## AgGaO2 in R-3m, nitrogen incorporated on the oxygen sublattice
ML-r2SCAN with HSE06 band edges results
remark: further charges may be stable
transition level ε(0/-) measured from the VBM: 0.73 eV